Estimates from a network trained on simulations for known or invented materials (not first-principles results)

* Al₂SnAu₄Y [R3̄m]: ML-r2SCAN reflectance (550 nm) 65 %
* Bi₂AlBa₂ [P2₁/c]: ML-r²SCAN+rVV10 wavelength (dip in reflectance) 567 nm